Machine-learning estimates for known or invented materials.

## monolayer ZrSe₂/Y(0001)
ML-r2SCAN+rVV10 with HSE06 band edges results
remark: this method failed a lab check
Schottky barrier height for electrons: 0.27 eV